Formula; Space group; System; Functional; Ionization energy [eV]
Mg₃TeSe₂; P3̄m1; (011̄2)-oriented surface; ML-r2SCAN; 4.72
RbCl₂; P6₃/mmc; (0001)-oriented surface; ML-r2SCAN+D4; 6.38